the SrHf0.75Zr0.25O3–SrSnO3 heterointerface, pseudomorphic on BaSnO3(001) was studied in an ML model of a dielectric-dependent hybrid+SOC (remark: this method failed a lab check), where its VBO (SrZr0.25Hf0.75O3 relative to SrSnO3) equals 0.1 eV.
Within an ML model of a dielectric-dependent hybrid+SOC, β-AlIn0.25Ga0.75O3/β-Al0.75In0.5Ga0.75O3 on β-Al0.5Ga1.5O3(−201) (remark: this method failed a lab check) is found to have a VBO (β-AlIn0.25Ga0.75O3 relative to β-Al0.75In0.5Ga0.75O3) of -0.4 eV.
Within an ML model of a dielectric-dependent hybrid+SOC, β-Al1.5In0.5O3/β-Al0.5Ga1.5O3 on β-Al0.5Ga1.5O3(001) (remark: this method failed a lab check) is found to have a VBO (β-Al1.5In0.5O3 relative to β-Al0.5Ga1.5O3) of -0.2 eV.
Within an ML model of a dielectric-dependent hybrid+SOC, the CaTi0.75Zr0.25O3–SrTi0.25Hf0.75O3 heterointerface, pseudomorphic on LaGaO3(001) (remark: this method failed a lab check) is found to have a VBO (CaZr0.25Ti0.75O3 relative to SrHf0.75Ti0.25O3) of 0.2 eV.